1. interface of GaAs0.75P0.25 with Cd0.8125Mg0.1875S0.9375Se0.0625, strained to GaP0.875Sb0.125 (001): ML-HSE06 with spin–orbit coupling (remark: this method failed a lab check) CBM of Cd0.8125Mg0.1875S0.9375Se0.0625 relative to GaAs0.75P0.25 -0.7 eV
2. tungsten-cobalt-boron metallic glass (79 at.% W, 14 at.% Co and 7 at.% B): ML-r²SCAN (remark: a learned potential made the glass) ΔE_f 0.3 eV/atom
3. Al1 Ca1 H1 O5 Si1 (P212121), at 300 K: ML-r²SCAN lattice thermal conductivity κ_pure of isotopically pure material 9 W/m·K
4. lenaite (AgFeS2): ML-r2SCAN and HSE06 high-frequency dielectric constant ε_∞ 8
5. Ag2BaS2(0001) (P-3m1)/HfZrO4(110) (P-1) [baddeleyite (110)]: ML-r2SCAN+rVV10 with HSE06 band edges VBM of Ag2BaS2 relative to HfZrO4 1.4 eV
6. L-cysteine form I (C3H7NO2S), (010) facet: ML-r2SCAN+rVV10 E_surf 0.2 J/m2
7. La2Hf2O7(110) (Fd-3m)/SrS(100) (Fm-3m) junction: ML-r2SCAN+rVV10 (remark: this method failed a lab check) interface separation energy 0.6 J/m2
8. a-Si18.8La11.2Al6.2O63.8: ML-HSE06 (remark: a learned potential made the glass) predicted E_g including tail states 5.7 eV
9. Ag3 Nb1 O2 S2 (Cmm2), F on the O site (FO), in the growth that favours it most: ML-r2SCAN+rVV10 with HSE06 band edges (remark: further charges may be stable) defect formation energy with E_F halfway between the VBM and CBM 1.4 eV
10. R-3m NaScO2(0001) on C2/m Ga2O3(100): ML-r2SCAN+rVV10 with HSE06 band edges VBM of NaScO2 relative to Ga2O3 3.1 eV
11. NdTa7O19 (neodymium tantalum oxide) (P-6c2), (11-22) facet: an ML model of the study of adsorption in HSE06+D4 (starting from r2SCAN's structures) hydrogen adsorption energy E_ads at the HSE06-D4 level 0.0 eV
12. intermetallic Ti3Al2 (P42/mnm), (101) facet: ML-RPBE DFT (RPBE) adsorption energy for Cl* -2.3 eV
13. Ag3Sc3HfS8 (silver scandium hafnium sulfide) (C2/m), Hf antisite on the S site (HfS), in the growth that favours it most: ML-r2SCAN+rVV10 with HSE06 band edges (remark: further charges may be stable) defect formation energy with E_F halfway between the VBM and CBM 4.8 eV
14. LuSi/AlGaAs2(110): ML-r²SCAN interfacial energy per unit area (γ_int) -0.1 J/m2
15. intermetallic Y4Pd3Au (Pmm2), (001) facet: ML-r²SCAN *CH3 adsorption energy ΔE from r2SCAN 0.2 eV
16. BaTiF6(11-20) (R-3m)/HfSiO4(101) (I41/amd): ML-r2SCAN+rVV10 with HSE06 band edges VBM of BaTiF6 relative to HfSiO4 -3.0 eV
17. MoSe2 (molybdenum selenide) (P63/mmc), Ce on the Mo site (CeMo): ML-r2SCAN+rVV10 with HSE06 band edges (remark: further charges may be stable) (0/−1) acceptor level above the valence band 0.4 eV
18. intermetallic ScV4Ru5 (P4/mmm): ML-r²SCAN ΔE_f -0.4 eV/atom
19. Hf2Se3 (hafnium selenide) (R-3m), neutral Se-site vacancy (VSe), Se-rich: ML-r²SCAN defect formation energy 3.9 eV
20. TiO2 (titanium oxide) (P42/mnm), (110) facet: an ML model of the study of adsorption in HSE06 (starting from r2SCAN's structures) adsorption energy E_ads of H at the HSE06 level -0.1 eV
21. glassy La-Ti-O (cation ratio La:Ti = 52:48): ML-r2SCAN+rVV10 (remark: a learned potential made the glass) modulus of elasticity 93 GPa
22. Ho1 Ir3 Nb1 O10 Rb1 Sr1 (C2): ML-r²SCAN optical dielectric constant calculated with r2SCAN 5.7
23. HfGaAs (hafnium gallium arsenide) (Pnma), interstitial As diffusion, path: the easiest: ML-r2SCAN on a learned potential's paths activation energy for migration 0.7 eV
24. Ti5Si3(10-10) (P63/mcm)/ZrSiO4(110) (I41/amd): ML-r2SCAN+rVV10 with HSE06 band edges (remark: this method failed a lab check) Schottky barrier to the conduction band 1.3 eV
25. a-Si0.9Hf0.1O2 on a ML WSe2 substrate: ML-r2SCAN with hybrid band edges (remark: a learned potential made the glass; this method failed a lab check) conduction-edge offset (barrier for electrons) 2.3 eV
26. amorphous boron-carbon (14 at.% B and 86 at.% C, mass density 2.369 g cm⁻³): ML-r2SCAN+rVV10 (remark: a learned potential made the glass) modulus of elasticity 316 GPa
27. PdS2 (palladium sulfide) (C2/c), at 300 K: ML-r²SCAN lattice thermal conductivity κ_pure of isotopically pure material 22 W/m·K
28. largely disordered Pb3Ru/a-Al2O3: ML-r²SCAN (remark: a learned potential made the glass; this method failed a lab check) EWF 4.0 eV
29. CaCN2(01-12) (R-3m)/Cu3NbSe4(110) (P-43m) junction: ML-r2SCAN+rVV10 (remark: this method failed a lab check) interface separation energy 0.7 J/m2
30. Sr21Ti14AlSb21Pt9 (R32): ML-r²SCAN predicted E_g 0.0 eV
31. Ga2 S5 Se1 (C2): ML-r2SCAN+rVV10 m_e* 0.7 m₀
32. NbPtSb (niobium platinum antimonide) (P-1): ML-r²SCAN (remark: without LO-TO splitting) maximum zone-center phonon frequency (no LO-TO splitting) 218 cm⁻¹